Estimates for ideal, clean interfaces

With ML-predicted r²SCAN+rVV10, we obtain for cubic AuZn (110) grown on cubic InP (110) (remark: this method failed a lab check: work of separation) a W_sep of 1.2 J/m^2.
With ML-predicted r²SCAN+rVV10, we obtain for orthorhombic TlF (100) grown on tetragonal Bi2O2Se (112) a W_sep of 0.3 J/m^2.
With ML-predicted r²SCAN+rVV10, we obtain for hexagonal Hf2S (0001) grown on hexagonal AlB2 (10-12) a W_sep of 4 J/m^2.
Calculations on hexagonal Ta3AlC2 (0001) grown on cubic YP (100) with ML-predicted r²SCAN+rVV10 yield a W_sep of 2.7 J/m^2.
Calculations on orthorhombic RuB2 (001) grown on trigonal MgI2 (01-11) with ML-predicted r²SCAN+rVV10 (remark: this method failed a lab check: work of separation) yield a W_sep of 1.1 J/m^2.
Calculations on Pnma MoGe2(100) on I4/mmm Rb2CaH4(001) with ML-predicted r²SCAN+rVV10 (remark: this method failed a lab check: work of separation) yield a W_sep of 0.5 J/m^2.
With ML-predicted r²SCAN+rVV10, we obtain for trigonal BaMg2P2 (0001) grown on hexagonal GaN (0001)A a W_sep of 2.2 J/m^2.
Calculations on cubic Ba2MgWO6 (100) grown on cubic ZnCr2O4 (100) with ML-predicted r²SCAN+rVV10 yield a W_sep of 2.1 J/m^2.
Calculations on monoclinic BiVO4 (010) grown on cubic Rb2SnCl6 (111) with ML-predicted r²SCAN+rVV10 yield a W_sep of 0.3 J/m^2.
With ML-predicted r²SCAN+rVV10, we obtain for P63/mcm Y5Ge3(0001) on P63/mmc WSe2(0001) (remark: this method failed a lab check: work of separation) a W_sep of 1.1 J/m^2.
With ML-predicted r²SCAN+rVV10, we obtain for hexagonal KSnAs (10-10) grown on trigonal MgAl2C2 (0001) a W_sep of 0.6 J/m^2.
With ML-predicted r²SCAN+rVV10, we obtain for tetragonal Pd4Se (100) grown on cubic Mo (110) a W_sep of 4.6 J/m^2.
Calculations on Fm-3m ZrO2(111) on I-42d ZnGeAs2(110) with ML-predicted r²SCAN+rVV10 yield a W_sep of 0.6 J/m^2.
Calculations on a film of Cu (001) on N-terminated Ta2N (0001) with ML-predicted r²SCAN+rVV10 (remark: this method has passed no lab check, and failed one on pairs that react) yield a W_sep of 2.1 J/m^2.
With ML-predicted r²SCAN+rVV10, we obtain for P63/mmc Hf(0001) on I-4 Cu2ZnSnS4(100) (remark: this method failed a lab check: work of separation) a W_sep of 3 J/m^2.
Calculations on cubic Ti3AlN (100) grown on hexagonal V2AlC (0001) with ML-predicted r²SCAN+rVV10 yield a W_sep of 4.1 J/m^2.
With ML-predicted r²SCAN+rVV10, we obtain for cubic Cr (111) grown on cubic Al (111) a W_sep of 3.6 J/m^2.
With ML-predicted r²SCAN+rVV10, we obtain for a film of Hf (0001) on TiAl-terminated Ti3AlC (111) (remark: this method has passed no lab check, and failed one on pairs that react) a W_sep of 3.9 J/m^2.
Calculations on Pm-3m Ni3Si(111) on P4/nmm PbBrF(001) with ML-predicted r²SCAN+rVV10 (remark: this method failed a lab check: work of separation) yield a W_sep of 0.6 J/m^2.
Calculations on hexagonal Co (10-10) grown on tetragonal CdAs2 (100) with ML-predicted r²SCAN+rVV10 (remark: this method failed a lab check: work of separation) yield a W_sep of 2 J/m^2.
With ML-predicted r²SCAN+rVV10, we obtain for orthorhombic Cr3C (011) grown on orthorhombic BaPd (111) a W_sep of 2.3 J/m^2.
Calculations on hexagonal BeO (11-20) grown on orthorhombic CdP2 (010) with ML-predicted r²SCAN+rVV10 yield a W_sep of 0.3 J/m^2.
Calculations on cubic GaAs (111)A grown on cubic AlAs (111)A with ML-predicted r²SCAN+rVV10 yield a W_sep of 1.7 J/m^2.
Calculations on cubic DyH2 (111) grown on cubic Be2C (111) with ML-predicted r²SCAN+rVV10 (remark: this method failed a lab check: work of separation) yield a W_sep of 1.1 J/m^2.